ML estimates for materials that may not exist (not first-principles results).

Calculations on the cubic yttrium oxide (110)/cubic barium sulfide (100) interface with ML-r2SCAN+rVV10 (remark: this method failed a lab check) yield a separation work of 0.75 J/m². Calculations on P-6m2 ZrTe(10-10) on Pnma MoGe2(001) with ML-r2SCAN+rVV10 (remark: this method failed a lab check) yield a separation work of 1.33 J/m². Calculations on the cubic calcium oxide (100)/antifluorite magnesium silicide (111) interface with ML-r2SCAN+rVV10 (remark: this method failed a lab check) yield a separation work of 0.80 J/m². Calculations on the cubic lutetium oxide (110)/monoclinic tantalum oxynitride (100) interface with ML-r2SCAN+rVV10 (remark: this method failed a lab check) yield a separation work of 1.56 J/m². With ML-r2SCAN+rVV10, we obtain for the tetragonal HgCdTe₂(100) [zincblende (110)]/cubic SiGe(110) interface (remark: this method failed a lab check) a separation work of 1.16 J/m². Calculations on the zircon-type hafnium silicate (101)/orthorhombic AlInN₂(100) [wurtzite (11-20)] interface with ML-r2SCAN+rVV10 (remark: this method failed a lab check) yield a separation work of 1.76 J/m². Calculations on Pm-3m NdZn(110) on Ia-3 Gd2O3(110) with ML-r2SCAN+rVV10 (remark: this method failed a lab check) yield a separation work of 1.64 J/m². Calculations on the cubic cesium bromide (110)/orthorhombic ditungsten carbide (101) interface with ML-r2SCAN+rVV10 (remark: this method failed a lab check) yield a separation work of 0.87 J/m². Calculations on P4/mcc NbTe4(100) on P-4m2 HgCdTe2(100) [zincblende (110)] with ML-r2SCAN+rVV10 (remark: this method failed a lab check) yield a separation work of 0.31 J/m². Calculations on the rhombohedral IGZO(112̄0)/monoclinic alumina(100) interface with ML-r2SCAN+rVV10 (remark: this method failed a lab check) yield a separation work of 0.94 J/m². Calculations on the 1T'-MoTe₂(001)/cubic lanthanum nitride (100) interface with ML-r2SCAN+rVV10 (remark: this method failed a lab check) yield a separation work of 0.68 J/m². With ML-r2SCAN+rVV10, we obtain for P63/mmc ZrNi3(10-11) on Cmcm CaAg(111) (remark: this method failed a lab check) a separation work of 2.73 J/m². With ML-r2SCAN+rVV10, we obtain for the Heusler Co₂FeSi(111)/orthorhombic Y₃TaO₇(110) interface (remark: this method failed a lab check) a separation work of 2.08 J/m². With ML-r2SCAN+rVV10, we obtain for the bcc tantalum(111)/orthorhombic ScAlN₂(100) [wurtzite (11-20)] interface (remark: this method failed a lab check) a separation work of 2.87 J/m². With ML-r2SCAN+rVV10, we obtain for the trigonal Rb₂PtC₂(101̄0)/tetragonal copper zinc germanium sulfide (001) interface (remark: this method failed a lab check) a separation work of 0.59 J/m². Calculations on C2/c ZrMo2O8(001) on Fd-3m YRh2(111) with ML-r2SCAN+rVV10 (remark: this method failed a lab check) yield a separation work of 3.06 J/m². Calculations on Im-3m Li(110) on Cmcm LaSi(001) with ML-r2SCAN+rVV10 (remark: this method failed a lab check) yield a separation work of 1.24 J/m². Calculations on the δ-NbN(100)/rhombohedral thallium bismuth telluride (101̄4) interface with ML-r2SCAN+rVV10 (remark: this method failed a lab check) yield a separation work of 0.99 J/m². With ML-r2SCAN+rVV10, we obtain for Cmce LaOS(110) on P63/mmc LaSeF(10-10) (remark: this method failed a lab check) a separation work of 0.79 J/m². With ML-r2SCAN+rVV10, we obtain for the trigonal calcium magnesium nitride (0001)/cubic tantalum nitride (100) interface, coincidence cell 2 (remark: this method failed a lab check) a separation work of 1.57 J/m². With ML-r2SCAN+rVV10, we obtain for Fddd TiSi2(111) on I-42m Cu2CdGeSe4(001) (remark: this method failed a lab check) a separation work of 0.79 J/m². Calculations on the trigonal tantalum hemicarbide (011̄1)/tetragonal Ba₂ZrO₄(001) interface with ML-r2SCAN+rVV10 (remark: this method failed a lab check) yield a separation work of 1.27 J/m². With ML-r2SCAN+rVV10, we obtain for the tetragonal tungsten monoboride (001)/fcc copper(110) interface, coincidence cell 3 (remark: this method failed a lab check) a separation work of 3.51 J/m². With ML-r2SCAN+rVV10, we obtain for the δ-NbN(100)/orthorhombic FeAl₆(111) interface (remark: this method failed a lab check) a separation work of 1.97 J/m².